compound	space group	method	Abbe number
Cr2 O11 Si4	P1̄	ML-r2SCAN+U shifted to the HSE06 gap	47.0